Provenance: each value below was estimated by a machine-learned model emulating the named method, and none was calculated or measured. Some random noise has been added.

Q: What is the surrogate HSE binding energy (positive = bound) for neutral defects for the (Hf_Si–N_i) defect complex in silicon-I? A: 2.4 eV.
The binding energy (positive if they attract) (between neutral defects) for a defect pair of magnesium on a lattice site and zirconium in an interstitial position in diamond cubic silicon, according to surrogate HSE, is 2.3 eV.
Density functional theory with surrogate HSE puts the interstitial binding energy (relative to the existing neutral cluster and a distant neutral interstitial, positive if bound) for the complex formed when one Ag atom in an interstitial position joins a single N3V defect in Si (silicon) at 3.1 eV.
Question: For Mg on Ge's site next to Se on Ge's site in zinc-blende SiGe (F-43m, an ordered alloy), what is the binding energy (positive if they attract) (between neutral defects) in surrogate HSE? Answer: about 2.0 eV.
